Formula  Symmetry  Theory  Remark  Result
VN(001) (rock salt type)–In(101) interface  -  ML-r²SCAN+rVV10  -  interfacial distance 2.62 angstrom
monoclinic AuSn<sub>2</sub>GeTe<sub>4</sub>  P2/m, #10  ML-r²SCAN+rVV10  -  volume 28.0 Å^3/atom
interface of Al<sub>x</sub>Ga<sub>1−x</sub>As (x = 0.125) with ZnS<sub>1−x</sub>Se<sub>x</sub> (x = 0.375), pseudomorphic on GaAs(110)  -  ML-HSE06 + SOC  -  estimated bandgap of ZnS<sub>0.625</sub>Se<sub>0.375</sub> 2.43 eV
monoclinic TiCoSnPdO<sub>6</sub>  C2, #5  ML-r²SCAN+U  -  energy of the next same-spin conduction band above the lowest conduction band 0.15 eV
monoclinic V<sub>2</sub>Sb<sub>3</sub>Se  Pm, #6  ML-DFT (r2SCAN)  -  universal anisotropy index (5G_V/G<sub>R</sub> + K<sub>V</sub>/K<sub>R</sub> − 6) 0.49
Mg3AlZn2Hg2S8  I-4  ML-DFT (r2SCAN)  -  IR intensity of the most intense mode 1204 km/mol
monoclinic Ba<sub>2</sub>Ni<sub>2</sub>Sn<sub>2</sub>N  P2<sub>1</sub>, #4  ML-DFT (r2SCAN)  -  cohesive energy 4.05 eV atom⁻¹
hexagonal Nd<sub>3</sub>AgGeO<sub>7</sub>  P6<sub>3</sub>, #173  ML-r²SCAN+rVV10  4f levels left out  bandgap pressure coefficient α<sub>P</sub> 13 meV/GPa